Compound; Space group; System; Functional; Remark; Result
monoclinic Ca2NdO6Ru(010) surface; No. 7; -; ML-r2SCAN+rVV10; 4f levels left out; ionisation energy 5.37 eV
LiF (100) on a ZnGa2Te4 (001) substrate, coincidence cell 3; -; -; ML-r2SCAN+rVV10 with HSE06 band edges; -; VBO (LiF − ZnGa2Te4) -5.63 eV
triclinic F6NaPb; No. 2; -; ML-r²SCAN; -; electron effective mass m* 12.2 m₀
Bi2Te2Se (0001) covered by SnF4 (001), coincidence cell 2; -; -; ML-r2SCAN+rVV10; this method failed a lab check; work of separation W_sep 0.16 J/m2
orthorhombic IrRu7Se16; No. 71; single Ir ↔ Ru site swap, charge: 0; ML-r²SCAN; -; defect formation energy E_form of a closely spaced antisite pair 0.07 eV
TiNi4Co3; P4/mmm; -; ML-r²SCAN; -; shear modulus μ 93 GPa
tetragonal Ag2MnS4Si2Te2; No. 121; -; ML-HSE06 with spin-orbit coupling where it matters, over all directions; -; electron effective mass m* 0.76 m₀
orthorhombic As2RhY6; No. 26; -; ML-r²SCAN; -; estimated band gap 0.00 eV
monoclinic Ag8Al7Sr6Zn7; No. 6; -; ML-r²SCAN; -; ΔE_f -0.25 eV atom⁻¹
a-Sr–Si–Hf–O (17.6 at.% Sr, 17.3 at.% Si, 4.3 at.% Hf and 60.8 at.% O); -; -; ML-r2SCAN+rVV10; a learned potential made the glass; Young modulus 68 GPa
orthorhombic Mo2Ni3O9; No. 62; -; ML-r²SCAN; -; shear modulus μ 43.2 GPa
In6S7 (101) covered by CaHCl (001); -; -; ML-r2SCAN+rVV10; this method failed a lab check; work of separation W_sep 0.21 J/m2
trigonal Ag3Mg17Mo4; No. 150; -; ML-r²SCAN; -; shear modulus μ 35.7 GPa
Ba2Ag2MgO2Se2; Cmce; -; ML-HSE06; -; estimated band gap 2.05 eV
NiSi2 (110)–monolayer InSe interface; -; -; ML-r2SCAN+rVV10; -; work per unit area to rigidly separate the interface 0.33 J/m2
cubic N4SiZr2; No. 227; -; ML-PBEsol; -; shear modulus μ 140 GPa
rhombohedral H6IrPr; No. 166; single H ↔ Pr site swap, charge: 0; ML-r²SCAN; -; defect formation energy E_form of a closely spaced antisite pair 7.73 eV
monoclinic CsHfKO3; No. 11; -; ML-r²SCAN; -; electronic dielectric constant 3.12
monoclinic Ni17O24; No. 10; -; ML-r2SCAN+U; -; estimated band gap 0.47 eV
Al with Cl in solid solution (750 K); -; -; ML-r²SCAN; -; GB segregation free energy -1.40 eV
tetragonal Ag3CoNi4; No. 123; -; ML-r²SCAN; -; bare plasma frequency ω_pl 5.75 eV
monoclinic Ba2N2Po; No. 12; -; ML-r2SCAN+rVV10; -; hole eff. mass 1.75 m₀
interface between IrSn and Si (001), with Bi segregation; -; -; ML-r²SCAN; -; interfacial energy γ 0.28 J/m2
rhombohedral lanthanum trifluoride(21-31) surface; No. 167; from the bulk band edges; ML-r²SCAN; -; ionisation energy 8.98 eV